Surrogate-model predictions

Compound  Theory  Remark  Work of separation [J m-2]
fcc Ac(100) grown on fcc Cu(100)  ML-r2SCAN+rVV10  -  2.3
trigonal HfTe2(0001) grown on cubic GaAs(111)B  ML-r2SCAN+rVV10  this method failed a lab check: work of separation  0.4
Fm-3m Pd(100) on I-42m Cu2CdSiTe4(103)  ML-r2SCAN+rVV10  this method failed a lab check: work of separation  2.6
hexagonal Ti(0001) grown on rhombohedral Ba2PCl(0001)  ML-r2SCAN+rVV10  this method failed a lab check: work of separation  1.1